Rough figures, taken from calculations and perturbed at random

formula  space group  case  method  result
HfO2  Pca21  N substituting for O next to N in place of one O atom  approximate HSE06  stabilization energy of the pair in N_O(+1) + N_O(+1) → N_O–N_O(+2) 2.98 eV
quartz (SiO2)  P3221  P_Si-V_O complex  approximate HSE06  binding energy (positive if they attract) (P_Si(-1) + v_O(0) → P_Si–v_O(-1)) 0.92 eV